Estimates for ideal, clean interfaces

film of TiN(001) on ZnTiO3(0001); estimated r2SCAN+rVV10 (remark: this method failed a lab check: a work of adhesion's change between two substrates); ideal work of separation 1.01 J/m2
ZnGa2S4(100) (I-4) on top of BaS(100) (Fm-3m); estimated r2SCAN+rVV10; ideal work of separation 0.32 J/m2